Estimates for ideal, clean interfaces

{"formula": "body-centered cubic W (110) deposited on cubic LuS (100)", "xc": "estimated r2SCAN+rVV10", "work of separation per unit area [J m-2]": 2.3}
{"formula": "orthorhombic SrZnO2 (100) deposited on orthorhombic PtF4 (110)", "xc": "estimated r2SCAN+rVV10", "work of separation per unit area [J m-2]": 1.6}
{"formula": "cubic Ta3Al2C (110) deposited on SiO2 (100) (P41212)", "xc": "estimated r2SCAN+rVV10", "remark": "this method failed a lab check: work of separation", "work of separation per unit area [J m-2]": 2.8}
{"formula": "orthorhombic RuB2 (001) deposited on orthorhombic SrZnO2 (001)", "xc": "estimated r2SCAN+rVV10", "remark": "this method failed a lab check: work of separation", "work of separation per unit area [J m-2]": 1.8}
{"formula": "I41/amd Sn(110) on P42/nmc HfO2(100)", "xc": "estimated r2SCAN+rVV10", "remark": "this method failed a lab check: work of separation", "work of separation per unit area [J m-2]": 0.8}
{"formula": "tetragonal HfH2 (101) deposited on hexagonal CaAgP (10-10)", "xc": "estimated r2SCAN+rVV10", "remark": "this method failed a lab check: work of separation", "work of separation per unit area [J m-2]": 1.8}
{"formula": "F-43m GaP(111)B on P42/mnm TiO2(100)", "xc": "estimated r2SCAN+rVV10", "work of separation per unit area [J m-2]": 0.6}
{"formula": "hexagonal CuS (0001) deposited on orthorhombic Hf3AlN (001)", "xc": "estimated r2SCAN+rVV10", "work of separation per unit area [J m-2]": 3}
{"formula": "tetragonal FeF2 (001) deposited on orthorhombic GeS (100)", "xc": "estimated r2SCAN+rVV10", "work of separation per unit area [J m-2]": 0.5}
{"formula": "cubic Cs2SnCl6 (110) deposited on half-Heusler ZrCoBi (110)", "xc": "estimated r2SCAN+rVV10", "work of separation per unit area [J m-2]": 1.4}
{"formula": "cubic AuZn (110) deposited on tetragonal CoPt (001)", "xc": "estimated r2SCAN+rVV10", "work of separation per unit area [J m-2]": 3.9}
{"formula": "hexagonal SrAg5 (10-10) deposited on tetragonal CuAu (001)", "xc": "estimated r2SCAN+rVV10", "work of separation per unit area [J m-2]": 2.5}